At the ML-r²SCAN+rVV10 with HSE06 band edges level, cobalt sulfarsenide (010) contacted by yttrium dodecaboride (111) (remark: this method failed a lab check) shows a barrier height Φ_Bn of 0.7 eV.
At the ML-r²SCAN+rVV10 with HSE06 band edges level, thallium hexachloroplatinate (110) contacted by ruthenium dioxide (100) (remark: this method failed a lab check) shows a barrier height Φ_Bn of 0.6 eV.
According to ML-r²SCAN+rVV10 with HSE06 band edges, rhombohedral lanthanum gallate (10-14) contacted by Zr3Si(110) (remark: this method failed a lab check) has a barrier height Φ_Bn of 1.3 eV.
At the ML-r²SCAN+rVV10 with HSE06 band edges level, gallium antimonide (100) contacted by Co2FeAl(111) (remark: this method failed a lab check) shows a barrier height Φ_Bn of 0.5 eV.